Estimated by a model fitted to DFT

estimated r2SCAN+rVV10 predicts that a film of hexagonal Ta4AlC3(0001) on rhombohedral MgPdF6(01-12) (remark: this method failed a lab check: work of separation) has a separation work of 5.03 J/m2.
estimated r2SCAN+rVV10 gives a film of fcc Rh(110) on tetragonal MgF2(100) (remark: this method failed a lab check: work of separation) a separation work of 0.5 J/m2.
estimated r2SCAN+rVV10 gives a film of rhombohedral InBO3(10-11) on tetragonal BaMoO4(101) a separation work of 0.74 J/m2.
estimated r2SCAN+rVV10 predicts that a film of B2 TiRe(111) on tetragonal TiH2(112) has a separation work of 4.09 J/m2.
estimated r2SCAN+rVV10 gives a film of tetragonal Fe2B(101) on rock-salt CdO(100) (remark: this method failed a lab check: work of separation) a separation work of 1.76 J/m2.
estimated r2SCAN+rVV10 gives a film of cubic RuAl(110) on half-Heusler VFeSb(110) (remark: this method failed a lab check: work of separation) a separation work of 4.46 J/m2.
estimated r2SCAN+rVV10 predicts that a film of cubic Nb3Sn(100) on bcc Cs(110) has a separation work of 0.99 J/m2.
estimated r2SCAN+rVV10 predicts that a film of C15 YRh2(110) on orthorhombic PtO2(010) (remark: this method failed a lab check: work of separation) has a separation work of 4.9 J/m2.
estimated r2SCAN+rVV10 gives Pm-3m HoMg(110) on Cmcm Zr3AlN(001) a separation work of 2.43 J/m2.
estimated r2SCAN+rVV10 gives a film of hexagonal InN(0001)A on cubic K2PdCl6(111) a separation work of 1.2 J/m2.
estimated r2SCAN+rVV10 predicts that a film of rhombohedral Pt2Te3(0001) on trigonal SrZn2P2(0001) (remark: this method failed a lab check: work of separation) has a separation work of 0.74 J/m2.
estimated r2SCAN+rVV10 predicts that P-3m1 CaI2(0001) on P-3m1 Sm2O2S(0001) has a separation work of 0.26 J/m2.
estimated r2SCAN+rVV10 gives a film of tetragonal Ca4As2O(001) on rhombohedral LiCoO2(10-14) a separation work of 0.96 J/m2.
estimated r2SCAN+rVV10 predicts that I4/mmm TiH2(101) on Cmcm TaB(010) has a separation work of 3.71 J/m2.
estimated r2SCAN+rVV10 gives a film of trigonal TiTe2(0001) on tetragonal Zr3Te(101) a separation work of 1.22 J/m2.
estimated r2SCAN+rVV10 gives the RuB2(210) (ruthenium diboride structure)–Y(0001) interface (remark: this method has passed no lab check, and failed one on pairs that react) an ideal work of separation (W_sep) of 3.58 J/m2.
estimated r2SCAN+rVV10 gives Sc(0001) on N-ended TaN(0001) (tungsten carbide structure) (remark: this method has passed no lab check, and failed one on pairs that react) an ideal work of separation (W_sep) of 7.25 J/m2.
estimated r2SCAN+rVV10 predicts that a film of cubic PbS(100) on hexagonal Si3N4(10-10) has a separation work of 1.31 J/m2.
estimated r2SCAN+rVV10 predicts that Fm-3m PbSe(100) on R-3m LaCuO2(01-12) has a separation work of 0.63 J/m2.
estimated r2SCAN+rVV10 predicts that a film of monoclinic TiS3(001) on tetragonal Ca4As2O(001) has a separation work of 0.51 J/m2.
estimated r2SCAN+rVV10 predicts that P6/mmm TaB2(0001) on I4/mcm Hf2Si(211) has a separation work of 4.84 J/m2.
estimated r2SCAN+rVV10 predicts that a film of fcc Pd(111) on orthorhombic YGe3(001) has a separation work of 3.52 J/m2.
estimated r2SCAN+rVV10 gives a film of tetragonal Sn(110) on rhombohedral Ca2PI(10-14) (remark: this method failed a lab check: work of separation) a separation work of 0.72 J/m2.
estimated r2SCAN+rVV10 gives a film of monoclinic Nb2Se(001) on CsCl-type SmRh(110) a separation work of 1.89 J/m2.